{"compound": "Au(111) on ReO3(110) (rhenium trioxide structure)", "method": "ML-r2SCAN+rVV10", "remark": "this method failed a lab check", "reversible work per unit area to separate the interface into two free surfaces [J/m^2]": 0.41}
{"compound": "Ag(111) on VC(001) (rock salt structure)", "method": "ML-r2SCAN+rVV10", "remark": "this method failed a lab check", "reversible work per unit area to separate the interface into two free surfaces [J/m^2]": 1.62}
{"compound": "CuZn(110) on C-ended MoC(0001) (tungsten carbide structure)", "method": "ML-r2SCAN+rVV10", "remark": "this method failed a lab check", "reversible work per unit area to separate the interface into two free surfaces [J/m^2]": 4.30}
{"compound": "CuZn(110) on HfSi(111) (FeB structure)", "method": "ML-r2SCAN+rVV10", "remark": "this method failed a lab check", "reversible work per unit area to separate the interface into two free surfaces [J/m^2]": 2.72}
{"compound": "In(101) on MoO2(−101) (tugarinovite structure)", "method": "ML-r2SCAN+rVV10", "remark": "this method failed a lab check", "reversible work per unit area to separate the interface into two free surfaces [J/m^2]": 0.67}
{"compound": "AgMg (110) on top of AlF3 (10−10)", "method": "ML-r2SCAN+rVV10", "remark": "this method failed a lab check", "reversible work per unit area to separate the interface into two free surfaces [J/m^2]": 0.55}
{"compound": "Mg (0001) on top of Ca-ended CaTiO3 (010)", "method": "ML-r2SCAN+rVV10", "remark": "this method failed a lab check", "reversible work per unit area to separate the interface into two free surfaces [J/m^2]": 0.83}
{"compound": "Nb(110) on WSi-ended W5Si3(110) (W5Si3 structure)", "method": "ML-r2SCAN+rVV10", "remark": "this method failed a lab check", "reversible work per unit area to separate the interface into two free surfaces [J/m^2]": 4.74}
{"compound": "Sn (100) on top of corundum-type In2O3 (0001)", "method": "ML-r2SCAN+rVV10", "remark": "this method failed a lab check", "reversible work per unit area to separate the interface into two free surfaces [J/m^2]": 1.02}
{"compound": "Ag (001) on top of Nb2C (01−12)", "method": "ML-r2SCAN+rVV10", "remark": "this method failed a lab check", "reversible work per unit area to separate the interface into two free surfaces [J/m^2]": 2.54}
{"compound": "Ni (111) on top of Mo-ended SrMoO3 (001)", "method": "ML-r2SCAN+rVV10", "remark": "this method failed a lab check", "reversible work per unit area to separate the interface into two free surfaces [J/m^2]": 2.37}
{"compound": "K (110) on top of Li-ended LiAlO2 (101)", "method": "ML-r2SCAN+rVV10", "remark": "this method failed a lab check", "reversible work per unit area to separate the interface into two free surfaces [J/m^2]": 0.38}
{"compound": "Sr (111) on top of RuO2 (100)", "method": "ML-r2SCAN+rVV10", "remark": "this method failed a lab check", "reversible work per unit area to separate the interface into two free surfaces [J/m^2]": 3.64}
{"compound": "Rh (111) on top of Mo-ended Mo3Si (001)", "method": "ML-r2SCAN+rVV10", "remark": "this method failed a lab check", "reversible work per unit area to separate the interface into two free surfaces [J/m^2]": 4.75}
{"compound": "Ir(111) on TiAl-ended Ti3AlN(111) (antiperovskite structure)", "method": "ML-r2SCAN+rVV10", "remark": "this method failed a lab check", "reversible work per unit area to separate the interface into two free surfaces [J/m^2]": 6.21}
{"compound": "Mo (110) on top of OsO2 (110)", "method": "ML-r2SCAN+rVV10", "remark": "this method failed a lab check", "reversible work per unit area to separate the interface into two free surfaces [J/m^2]": 3.94}
{"compound": "NiAl (110) on top of brookite-type TiO2 (110)", "method": "ML-r2SCAN+rVV10", "remark": "this method failed a lab check", "reversible work per unit area to separate the interface into two free surfaces [J/m^2]": 0.95}
{"compound": "Ni (111) on top of Si-ended W5Si3 (110)", "method": "ML-r2SCAN+rVV10", "remark": "this method failed a lab check", "reversible work per unit area to separate the interface into two free surfaces [J/m^2]": 4.00}
{"compound": "Ni (111) on top of HfN (110)", "method": "ML-r2SCAN+rVV10", "remark": "this method failed a lab check", "reversible work per unit area to separate the interface into two free surfaces [J/m^2]": 3.91}
{"compound": "Cu (001) on top of RhSi (110)", "method": "ML-r2SCAN+rVV10", "remark": "this method failed a lab check", "reversible work per unit area to separate the interface into two free surfaces [J/m^2]": 3.00}
{"compound": "Ca(001) on Mo-ended Mo3Si(110) (A15 structure)", "method": "ML-r2SCAN+rVV10", "remark": "this method failed a lab check", "reversible work per unit area to separate the interface into two free surfaces [J/m^2]": 2.20}
{"compound": "Al(001) on Li2O(111) (antifluorite structure)", "method": "ML-r2SCAN+rVV10", "remark": "this method failed a lab check", "reversible work per unit area to separate the interface into two free surfaces [J/m^2]": 0.42}
{"compound": "In (101) on top of quartz-type GeO2 (0001)", "method": "ML-r2SCAN+rVV10", "remark": "this method failed a lab check", "reversible work per unit area to separate the interface into two free surfaces [J/m^2]": 0.31}
{"compound": "Mg (0001) on top of Sn-ended Ti2SnC (0001)", "method": "ML-r2SCAN+rVV10", "remark": "this method failed a lab check", "reversible work per unit area to separate the interface into two free surfaces [J/m^2]": 1.62}
{"compound": "Co (0001) on top of Pd2Si (10−11)", "method": "ML-r2SCAN+rVV10", "remark": "this method failed a lab check", "reversible work per unit area to separate the interface into two free surfaces [J/m^2]": 3.10}
{"compound": "Mo(110) on NiGe(111) (MnP structure)", "method": "ML-r2SCAN+rVV10", "remark": "this method failed a lab check", "reversible work per unit area to separate the interface into two free surfaces [J/m^2]": 3.84}
{"compound": "Co (0001) on top of Al-ended Ti2AlC (0001)", "method": "ML-r2SCAN+rVV10", "remark": "this method failed a lab check", "reversible work per unit area to separate the interface into two free surfaces [J/m^2]": 3.84}
{"compound": "Ti (0001) on top of Sc2Si2O7 (110)", "method": "ML-r2SCAN+rVV10", "remark": "this method failed a lab check", "reversible work per unit area to separate the interface into two free surfaces [J/m^2]": 2.11}
{"compound": "Pt(001) on TaN(10−10) (tungsten carbide structure)", "method": "ML-r2SCAN+rVV10", "remark": "this method failed a lab check", "reversible work per unit area to separate the interface into two free surfaces [J/m^2]": 2.78}
{"compound": "TiAl (101) on top of Mo2C (111)", "method": "ML-r2SCAN+rVV10", "remark": "this method failed a lab check", "reversible work per unit area to separate the interface into two free surfaces [J/m^2]": 3.76}
{"compound": "Sn (100) on top of SrO (110)", "method": "ML-r2SCAN+rVV10", "remark": "this method failed a lab check", "reversible work per unit area to separate the interface into two free surfaces [J/m^2]": 1.20}
{"compound": "Ca (111) on top of LaPO4 (010)", "method": "ML-r2SCAN+rVV10", "remark": "this method failed a lab check", "reversible work per unit area to separate the interface into two free surfaces [J/m^2]": 0.79}